Estimates from a network trained on simulations for real and hypothetical materials

junction between PbZr₀.₇₅Ti₀.₂₅O₃ and Ba₀.₅Sr₀.₅Sn₀.₂₅Ti₀.₇₅O₃ (substrate: Ba₀.₅Sr₀.₅Sn₀.₂₅Ge₀.₇₅O₃(001))
functional: an ML model of a dielectric-dependent hybrid+SOC
remark: this method failed a lab check
valence band offset E_v(PbZr₀.₇₅Ti₀.₂₅O₃) − E_v(Ba₀.₅Sr₀.₅Sn₀.₂₅Ti₀.₇₅O₃): 1.1 eV

a-Al₂O₃-GeO₂-HfO₂ (molar ratio 27.4:49.7:22.9)
functional: ML-r2SCAN+rVV10
remark: a learned potential made the glass
ΔE_f: -2.7 eV/atom

Ca3Zn3Si (C2/m)
functional: ML-r²SCAN
shear modulus μ: 25 GPa

CeIr5 (P6/mmm)
functional: ML-r²SCAN
plasma energy ħω_p: 4.5 eV

ZrTiNb2O6N2 (P-1), O vacancy
functional: ML-DD-RSH-CAM
remark: further charges may be stable
E(0/-1) - E_VBM: 3.3 eV

Hf₈Ti₂VO₂₁ (R3)
functional: ML-r2SCAN+U
predicted energy band gap: 1.0 eV

ZrFeSb₄ (Cm), (010) surface plane
functional: ML-RPBE
CO adsorption energy (RPBE): -1.2 eV

junction between InP and In₀.₆₂₅Al₀.₁₈₇₅Ga₀.₁₈₇₅P (substrate: GaSb(110))
functional: ML-HSE06+SOC
remark: this method failed a lab check
valence band offset E_v(InP) − E_v(In₀.₆₂₅Al₀.₁₈₇₅Ga₀.₁₈₇₅P): -0.1 eV

Ir (Fm3̄m), dilute solid solution of bismuth
functional: ML-r²SCAN
heat of solution ΔH_sol from the pure element: 3.0 eV

Ca₂NiIrSb₂ (Ibam)
functional: ML-r²SCAN
predicted energy band gap: 0.0 eV

Rb₄La₁₀O₁₅(OH)₄ (C2/c)
functional: ML-r²SCAN
shear modulus μ: 29 GPa

Ni(111) on VB(111) (CrB structure)
functional: ML-r2SCAN+rVV10
remark: this method failed a lab check
ideal work of separation (W_sep): 4.9 J/m2